Surrogate-model predictions for real and hypothetical materials.

formula, space group, method, bulk modulus B_0 [GPa]
Al6ZnAg, "Amm2, no. 38", ML-r²SCAN+rVV10, 96